Predictions of a model fitted to DFT for possibly hypothetical materials (not first-principles results).

Compound & Space group & System & Functional & Result \\
\hline
Pt$_2$Ni$_2$Cu & P$\bar{3}$m1 & - & ML-DFT (r2SCAN) & absorptive part of the interband relative permittivity at 5 eV 5.18 \\
SrTl$_2$Zn$_5$TeS$_8$ & P$\bar{3}$m1 & - & ML-r2SCAN+rVV10 & stiffness coefficient c$_{12}$ 43 GPa \\
YCoB$_5$O$_{10}$ & P6$_5$22 & - & ML-r2SCAN+U shifted to the HSE06 gap & estimated offset of the absorption onset above the band gap 0.665 eV \\
YTlFeBiO5 & P21 & - & ML-r2SCAN+rVV10 & zero-point energy (ZPE) 50.8 meV per atom \\
BaYAgS3 & C2/m & - & ML-r2SCAN+rVV10 & estimated minimum direct band gap with spin-orbit coupling 1.21 eV \\
Sr2Te3S & P1 & - & ML-r2SCAN+rVV10 and r2SCAN & highest longitudinal piezoelectric constant e 0.29 C m⁻² \\
ordered CrSI$_{0.5}$Br$_{0.5}$ & Pmm2 & - & ML-r2SCAN+rVV10 & hole DOS effective mass 1.12 m0 \\
V$_2$ReN & P6$_3$/mmc & - & ML-DFT (r2SCAN) & luminous transmittance of a 10 nm thick film 12.4 % \\
LiLa$_3$Y$_3$NbNi$_{14}$ & P4/nmm & - & ML-DFT (r2SCAN) & solar absorptance of an opaque sample 40.3 % \\
TbSc$_{12}$Si$_2$NiAg$_3$Pd$_4$ & C2/m & - & ML-DFT (r2SCAN) & CIE 1976 lightness 72.8 \\
Ti$_6$CdC & R$\bar{3}$m & - & ML-DFT (r2SCAN) & largest intraband plasma frequency 2.16 eV \\
CoRuAlGe & F-43m & - & ML-DFT (r2SCAN) & absorptive part of the interband relative permittivity at 1 eV 25.3 \\
P63/mmc Ru(10-10) on I41/a SrMoO4(101) & - & - & ML-r2SCAN+rVV10 & shortest interfacial contact distance 2.09 angstrom \\
ordered NpBr$_{0.8}$Cl$_{1.2}$ & P1 & T/K = 300 & ML-r2SCAN+rVV10 & four-phonon percentage of the total scattering rate of heat-carrying phonons 8.4 \\
Sr$_3$Hf$_3$RuO$_{11}$ & P4/mmm & T/K = 300 & ML-DFT (r2SCAN) & upper cut-off frequency enclosing 50% of the integrated spectral thermal conductivity κ(ω) 76.6 cm⁻¹ \\
AgGaS$_2$(101) [I$\bar{4}$2d]/MgRh$_2$O$_4$(110) [Fd$\bar{3}$m] stack & - & - & ML-r2SCAN+rVV10 & interface dipole (ID) 0.56 eV \\